Approximate values from a learned model

formula, symmetry, method, ΔE_f [eV/atom]
C10H16ClN2S4Sb, P-1, ML-r2SCAN+rVV10, -0.14
I4C3, P4122, ML-r²SCAN, 0.26
SrBa6Br14, R-3, ML-r²SCAN, -2.50
Zn4CaBaN4, P-3m1, ML-HSE06, -0.30